Estimated by a model fitted to DFT

ML-predicted r²SCAN+rVV10 gives R-3 Mo3Te4(10-11) on a Fm-3m ZrN(100) substrate a work of separation of 1.48 J/m².

ML-predicted r²SCAN+rVV10 gives P4/mbm Nb3B2(100) on a Fm-3m PmPo(100) substrate a work of separation of 2.36 J/m².

ML-predicted r²SCAN+rVV10 gives Cmcm TaB(010) on a Pna21 MgGeN2(100) substrate (remark: this method failed a lab check: work of separation) a work of separation of 3.46 J/m².

ML-predicted r²SCAN+rVV10 gives R-3m Bi(0001) on an I-42m Cu2CdSnS4(001) substrate (remark: this method failed a lab check: work of separation) a work of separation of 0.42 J/m².

ML-predicted r²SCAN+rVV10 predicts that P63/mmc WB2(0001) on a Fm-3m ThP(100) substrate has a work of separation of 3.11 J/m².

ML-predicted r²SCAN+rVV10 predicts that P6/mmm SrPd5(11-21) on a Pbcn W2C(010) substrate has a work of separation of 3.98 J/m².

ML-predicted r²SCAN+rVV10 gives P4/mbm Nb3B2(100) on a Pmc21 AlGaN2(010) [wurtzite (10-10)] substrate (remark: this method failed a lab check: work of separation) a work of separation of 2.85 J/m².

ML-predicted r²SCAN+rVV10 gives R-3 Mo3Te4(11-20) on a P4132 Ta3Al2C(110) substrate a work of separation of 1.95 J/m².

ML-predicted r²SCAN+rVV10 predicts that Be(0001)/B-terminated Ta2B(001) (CuAl2 type) (remark: this method has passed no lab check, and failed one on pairs that react) has a work of separation of 3.86 J/m².

ML-predicted r²SCAN+rVV10 predicts that Im-3m Ta(100) on a P4/mmm MnPt(110) substrate has a work of separation of 4.16 J/m².

ML-predicted r²SCAN+rVV10 gives I4/mmm SnF4(001) on Pnma Sb2Se3(100) a work of separation of 0.21 J/m².

ML-predicted r²SCAN+rVV10 predicts that I4/mmm Y2BiO2(101) on I4/mmm NbPd3(112) has a work of separation of 1.93 J/m².

ML-predicted r²SCAN+rVV10 gives Fm-3m Cu(111) on an I4/mcm Hf2Si(101) substrate a work of separation of 3.19 J/m².

ML-predicted r²SCAN+rVV10 gives R-3m RbHoSe2(0001) on a Fm-3m Ar(100) substrate a work of separation of 0.07 J/m².

ML-predicted r²SCAN+rVV10 gives F-43m AlAs(110) on Pnma LaInO3(001) a work of separation of 1.99 J/m².

ML-predicted r²SCAN+rVV10 predicts that P-3m1 BaMg2P2(0001) on a P63/mmc BN(0001) substrate has a work of separation of 0.3 J/m².